Output of a DFT surrogate:

Within ML-r²SCAN, full-Heusler Mn2TiAl is found to have an electronic density of states at the Fermi level N(E_F) of 0.67 per eV per atom.